Estimates from a network trained on simulations for possibly hypothetical materials:

ML-r2SCAN run on crystalline Mo3TaC4 gate on a-Al2O3, with 7 O/nm² at the interface (remark: a learned potential made the glass) finished: unrelaxed interfacial separation energy per unit area = 1.79 J/m²
ML-r2SCAN run on crystalline WHfN2 gate on a-ZrO2 (remark: a learned potential made the glass) finished: unrelaxed interfacial separation energy per unit area = 1.51 J/m²
ML-r2SCAN run on crystalline V3ZrN4 gate on a-HfO2, with 7 O/nm² at the interface (remark: a learned potential made the glass) finished: unrelaxed interfacial separation energy per unit area = 3.81 J/m²
ML-r2SCAN run on Pt3Be on amorphous SiO2 (remark: a learned potential made the glass) finished: unrelaxed interfacial separation energy per unit area = 0.64 J/m²
ML-r2SCAN run on crystalline Hf3VN4 gate on a-HfO2, with 2 O/nm² at the interface (remark: a learned potential made the glass) finished: unrelaxed interfacial separation energy per unit area = 4.37 J/m²
ML-r2SCAN run on CdCo gate on a-ZrO2, with 4.5 O/nm² at the interface (remark: a learned potential made the glass) finished: unrelaxed interfacial separation energy per unit area = 2.32 J/m²
ML-r2SCAN run on CaSi on amorphous SiO2 (remark: a learned potential made the glass) finished: unrelaxed interfacial separation energy per unit area = 2.01 J/m²
ML-r2SCAN run on CrZr gate on a-Al2O3 (remark: a learned potential made the glass) finished: unrelaxed interfacial separation energy per unit area = 3.34 J/m²
ML-r2SCAN run on VIr gate on a-Al2O3 (remark: a learned potential made the glass) finished: unrelaxed interfacial separation energy per unit area = 2.52 J/m²
ML-r2SCAN run on crystalline HfNbN2 gate on a-HfO2, with 4.5 O/nm² at the interface (remark: a learned potential made the glass) finished: unrelaxed interfacial separation energy per unit area = 5.12 J/m²
ML-r2SCAN run on TiZr gate on a-Al2O3, with 2 O/nm² at the interface (remark: a learned potential made the glass) finished: unrelaxed interfacial separation energy per unit area = 3.51 J/m²
ML-r2SCAN run on largely disordered TiTl gate on a-ZrO2, with 7 O/nm² at the interface (remark: a learned potential made the glass) finished: unrelaxed interfacial separation energy per unit area = 3.64 J/m²